Machine-learning estimates, not calculations

Pm-3m TmIn3(100) on Fm-3m LiI(100) was studied in surrogate r2SCAN+rVV10 (remark: this method failed a lab check: work of separation), where its W_sep equals 0.49 J m-2.

Within surrogate r2SCAN+rVV10, cubic RuTe₂(100)/tetragonal SnO₂(110) is found to have a W_sep of 1.05 J m-2.

P-3m1 Sb2Te(0001) on Pm-3m Cu3Au(100) was studied in surrogate r2SCAN+rVV10, where its W_sep equals 1.47 J m-2.

α-V₃S(110)/cubic AuZn(111) was studied in surrogate r2SCAN+rVV10, where its W_sep equals 2.31 J m-2.

hexagonal Cr₂AlC(101̄0)/monoclinic AlWO₄(201̄) was studied in surrogate r2SCAN+rVV10 (remark: this method failed a lab check: work of separation), where its W_sep equals 1.55 J m-2.

Within surrogate r2SCAN+rVV10, hexagonal close-packed Lu(0001)/α-Co₂Si(101) is found to have a W_sep of 4.3 J m-2.

triclinic HfZrO₄(110) [baddeleyite (110)]/B1 KF(100) was studied in surrogate r2SCAN+rVV10, where its W_sep equals 0.84 J m-2.

Within surrogate r2SCAN+rVV10, rutile-type IrO₂(100)/cubic MgAu(111) is found to have a W_sep of 2.73 J m-2.

Within surrogate r2SCAN+rVV10, cubic CaSe(100)/rhombohedral AlF₃(112̄0) is found to have a W_sep of 0.63 J m-2.

Cmcm TiSi2(021) on R-3m RbYS2(11-20) was studied in surrogate r2SCAN+rVV10 (remark: this method failed a lab check: work of separation), where its W_sep equals 0.91 J m-2.

tetragonal Bi₂O₂Se(112)/rhombohedral AgScO₂(0001) was studied in surrogate r2SCAN+rVV10, where its W_sep equals 1.55 J m-2.

a film of Sr(001) on Al₂O₃(100) (β-gallia type) was studied in surrogate r2SCAN+rVV10 (remark: this method failed a lab check: a work of adhesion's change between two substrates), where its W_sep equals 0.42 J m-2.